Formula; Space group; Method; Effective mass of holes [m₀]
Tl2MnIn2Cl6; C2/m; ML-r2SCAN+U+rVV10; 0.95
lithium cerium tetraphosphate; C2/c; ML-r2SCAN+U; 48